| Crystal | Theory | Density [g/cm³] |
|---|---|---|
| amorphous (Sc2O3)0.504(SiO2)0.346(MgO)0.15 | an ML model of a learned potential | 3.46 |
| amorphous Ga16Si17Se27S40 | an ML model of a learned potential | 2.88 |
| amorphous (GeO2)0.63(MgO)0.37 | an ML model of a learned potential | 3.46 |
| amorphous As28Si7Te65 | an ML model of a learned potential | 5.25 |
| amorphous La51Al34Ti15 oxide | an ML model of a learned potential | 4.99 |
| amorphous GeO1.106N0.596 | an ML model of a learned potential | 3.84 |
| amorphous Ga11Si43Se34S12 | an ML model of a learned potential | 3.38 |
| amorphous Al5Se71S24 | an ML model of a learned potential | 3.51 |
| amorphous Ga23Te51Se11S15 | an ML model of a learned potential | 4.98 |
| amorphous Si0.7Y0.3O1.19N0.44 | an ML model of a learned potential | 3.44 |
| amorphous Ge13Si4Te71Se12 | an ML model of a learned potential | 5.15 |
| amorphous Ga6Sb8Se67S19 | an ML model of a learned potential | 4.04 |